Machine-learning estimates, not calculations

estimated HSE06 predicts that a nearest-neighbor pair of a Lu atom occupying a Si site and a B atom occupying a Si site in 4H-SiC [P63mc] has a binding energy (positive if they attract) (B_Si(0) + Lu_Si(+1) → B_Si–Lu_Si(+1)) of 1.2 eV.